According to ML-HSE06 + spin-orbit coupling, the interface of GaSb with ZnCdS (12.5% Zn) on a (001) GaSb substrate (remark: this method failed a lab check) has a valence band discontinuity ΔE_v (positive if higher in GaSb) of 1.74 eV.
According to ML-DFT (r2SCAN), Mn2Sb2Sr (I4/mmm) has a CBM effective mass of 0.59 m₀.